ML estimates (not first-principles results)

We ran ML-r²SCAN on CuNbO3F (P-1) (remark: without LO-TO splitting) and found that its maximum zone-center phonon frequency (no LO-TO splitting) is 916 cm-1.
We ran ML-r2SCAN with hybrid band edges on the a-Si₀.₆Al₀.₄N₁.₂/GaSb interface (remark: a learned potential made the glass; this method failed a lab check) and found that its conduction band offset (CBO, Si₀.₆Al₀.₄N₁.₂ relative to GaSb) is 1.99 eV.
We ran ML-r²SCAN on the (0001) face of Ra₆SrBr₁₄ (R-3) and found that its ionisation energy is 6.75 eV.
We ran ML-r²SCAN on the (001) face of CsKSc₈Zr₆N₁₆ (P2/m) and found that its surface energy per unit area is 0.22 J/m2.
When amorphous Ga0.6Nb0.4O1.9 on 4H-SiC is calculated with ML-r2SCAN with hybrid band edges (remark: a learned potential made the glass; this method failed a lab check), the conduction band offset (CBO, Ga₀.₆Nb₀.₄O₁.₉ relative to 4H-SiC) is 0.03 eV.
When LiGe3SbTe5 (R3m) is calculated with ML-r2SCAN+rVV10, the mean κ_lat at 300 K with no phonon–isotope scattering (r2SCAN phonon BTE) is 1.00 W m⁻¹ K⁻¹.
We ran ML-r2SCAN with HSE06 band edges on a substitutional Li impurity at the Cd site in CdBeSe₂ (Pna2₁) (in the growth that favours it most) (remark: further charges may be stable) and found that its E_form (E_F at midgap) is -0.20 eV.
When Ba9AgP6F15 (C222) is calculated with ML-HSE06, the predicted band-gap energy is 1.22 eV.